Approximate values from a learned model for possibly hypothetical materials (not first-principles results):

We ran ML-r2SCAN on PtScBa (space group P4/nmm) and found that its reflectivity at 650 nm is 54 %.
We ran ML-r2SCAN on IrRuLaP2 (space group I-4m2) and found that its compressional wave velocity is 4.8 km s⁻¹.